Within ML-r2SCAN, melt-quenched amorphous yttrium-nickel-phosphorus (61 at.% Y, 15 at.% Ni and 24 at.% P) (remark: a learned potential made the glass) is found to have a formation energy of -0.8 eV/atom.
glassy In16.2Te13Si6.8O64 was studied in ML-r²SCAN+rVV10 (remark: a learned potential made the glass), where its formation energy equals -1.8 eV/atom.
Within ML-r²SCAN+rVV10, glassy tin-germanium-sulfur (27 at.% Sn, 54 at.% Ge and 19 at.% S) (remark: a learned potential made the glass) is found to have a formation energy of 0.0 eV/atom.
glassy In25.3Sn8.8W2.6O63.3 was studied in ML-r²SCAN+rVV10 (remark: a learned potential made the glass), where its formation energy equals -1.8 eV/atom.
Within ML-r2SCAN, melt-quenched amorphous cobalt-iron-boron (66 at.% Co, 27 at.% Fe and 7 at.% B) (remark: a learned potential made the glass) is found to have a formation energy of 0.1 eV/atom.
melt-quenched amorphous titanium-hafnium (63 at.% Ti and 37 at.% Hf) was studied in ML-r2SCAN (remark: a learned potential made the glass), where its formation energy equals 0.1 eV/atom.
glassy cobalt-nickel-silicon-boron (15 at.% Co, 7 at.% Ni, 37 at.% Si and 41 at.% B) was studied in ML-r2SCAN (remark: a learned potential made the glass), where its formation energy equals 0.1 eV/atom.
glassy Te28.2Bi6.2O65.6 was studied in ML-r²SCAN+rVV10 (remark: a learned potential made the glass), where its formation energy equals -1.1 eV/atom.
glassy barium-germanium-sulfur (14 at.% Ba, 17 at.% Ge and 69 at.% S) was studied in ML-r²SCAN+rVV10 (remark: a learned potential made the glass), where its formation energy equals -0.6 eV/atom.
glassy B16.4Si11.5P7O65.1 was studied in ML-r²SCAN+rVV10 (remark: a learned potential made the glass), where its formation energy equals -2.6 eV/atom.
Within ML-r²SCAN+rVV10, glassy Hf23.7Si5Ge4.7O66.7 (remark: a learned potential made the glass) is found to have a formation energy of -3.3 eV/atom.
amorphous As28Ge24Sb12P36 was studied in ML-r²SCAN+rVV10 (remark: a learned potential made the glass), where its formation energy equals 0.1 eV/atom.